| formula | space group | case | theory | result |
|---|---|---|---|---|
| V3GaC2 | P63/mmc | V migration by the vacancy mechanism, path: the easiest | ML-r2SCAN on a learned potential's paths | migration barrier 3.69 eV |
| Ni2RhGa(211) | P4/mmm | - | ML-DFT (r2SCAN) | vacuum work function 4.58 eV |